Estimated by a model fitted to DFT

Crystal & Space group & Case & Theory & Remark & Result \\
\hline
monoclinic ZrO2 & - & interstitial Mn atom and a single H interstitial side by side & ML-estimated HSE06 & - & charge-conserving binding energy for H_i(+1) + Mn_i(+1) → H_i–Mn_i(+2) 0.12 eV \\
Si2N2O & Cmc21 & complex of substitutional Mg on the Si sublattice and a Mn_Si substitution & ML-HSE06 & - & binding energy (positive if they attract) (Mg_Si(-2) + Mn_Si(-2) → Mg_Si–Mn_Si(-4)) -2.17 eV \\
Hf0.5Zr0.5O2 in hafnia's polar orthorhombic form, with Hf and Zr in alternate (001) planes & - & Mg_Hf-V_Hf complex & ML-predicted HSE06 & - & complex binding energy for total charge -2 0.75 eV \\
wurtzite AlN & - & Li_Al-O_i complex & estimated HSE06 & - & binding energy (positive if they attract) (Li_Al(+1) + O_i(0) → Li_Al–O_i(+1)) 1.79 eV \\
2H-MoS2 & - & Te_S-V_S complex & ML-estimated HSE06 & - & binding energy of the neutral pair 0.23 eV \\
α-Al2O3 & R-3c & interstitial F next to interstitial O & ML-estimated HSE06 & shallow levels aren't counted & E_C − ε(+1/0) 6.63 eV \\
β-Ga2O3 & - & nearest-neighbor pair of a Te atom occupying an O site and Ca in place of one Ga atom & ML-estimated HSE06 & - & binding energy (positive if they attract) (between neutral defects) 1.4 eV \\
wurtzite GaN & - & Ge occupying one Ga site directly beside I on the N sublattice & ML-estimated HSE06 & - & complex binding energy, Ge_Ga(+1) + I_N(0) → Ge_Ga–I_N(+1) 0.36 eV \\
InGaZnO4 & P2/m & Al_Zn substitution next to Si substituting for O, an ordered alloy & surrogate HSE06 & - & binding energy (positive if they attract) (Fermi level at mid-gap) -0.69 eV \\
bixbyite Sc2O3 & - & interstitial Be next to interstitial C & surrogate HSE06 & - & charge-neutral pair binding energy 4.09 eV \\
cuprite (Cu2O) & - & carbon on the oxygen site next to an extra, interstitial fluorine atom & ML-estimated HSE06 & - & binding energy with the Fermi level at the valence band's top 1.85 eV \\
rutile TiO2 & - & Fe at an interstitial site adjacent to substitutional Fe on the Ti site & surrogate HSE06 & shallow levels aren't counted & E_C − ε(+2/+1) 2.12 eV \\
C & Fd-3m & nearest-neighbour configuration of the Cu interstitial and S on the C sublattice & ML-predicted HSE06 & - & association energy for S_C(+1) + Cu_i(0) → S_C–Cu_i(+1) 2.28 eV \\
monoclinic HfO$_{2}$ & - & substitutional Ba on the Hf site neighboring a vanadium interstitial & ML-estimated DFT-HSE06 & shallow levels aren't counted & (-/2-) thermodynamic transition level above the valence band edge 4.5 eV \\
hafnon (HfSiO4) & - & Ga substituting for Si with the C-on-O substitution as its nearest neighbour & ML-estimated HSE06 & shallow levels aren't counted & location of ε(+3/+1) above the valence band edge 3.01 eV \\
bulk hexagonal BN & - & C in place of one N atom next to W replacing a B atom & surrogate HSE06 & shallow levels aren't counted & +2/+1 charge-state transition energy above the VBM 1.73 eV \\
β-Si3N4 & - & Be on Si's site next to Si on N's site & estimated HSE06 & shallow levels aren't counted & thermodynamic 0/-1 level above the valence band 2.7 eV \\
rhombohedral LaAlO3 & - & substitutional W on the La site adjacent to the Na-on-Al substitution & ML-HSE06 & shallow levels aren't counted & thermodynamic -2/-3 level above the valence band 5.1 eV \\
rock-salt MgO & - & single Ag atom replacing Mg with Ag substituting for Mg as its nearest neighbour & ML-HSE06 & shallow levels aren't counted & 0/-1 thermodynamic level (from VBM) 2.4 eV \\
silicon & - & Pd_Si-Zn_Si pair & surrogate HSE06 & - & binding energy of the complex formed via Pd_Si(+1) + Zn_Si(-1) → Pd_Si–Zn_Si(0) 1.93 eV \\
3C-SiC & F-43m & Zn_C-H_i complex & estimated HSE06 & - & Fermi-level-dependent binding energy at the valence band's top 0.58 eV \\
Cu & - & Br_Cu–V_Cu pair, fcc & ML-estimated r2SCAN & - & long-range migration barrier 0.84 eV \\
Ge & - & Fe on Ge moving with a neighbouring V_Ge, q = +1, diamond-cubic & ML-r2SCAN & - & kinetic barrier to long-range diffusion 0.85 eV \\
alpha-quartz SiO2 & - & nearest-neighbor pair of barium replacing a silicon atom and aluminum in place of one silicon atom & estimated HSE06 & - & binding energy (positive if they attract) (Fermi level at mid-gap) -0.77 eV \\